Neural-network predictions for known or invented materials (not calculations).

interface between Pd₃Pb and β-Ga₂O₃(001)
functional: ML-r2SCAN
interfacial energy: 1.60 J/m^2

tricalcium tellurate (P1̄, No. 2)
functional: ML-HSE06
estimated energy band gap: 5.22 eV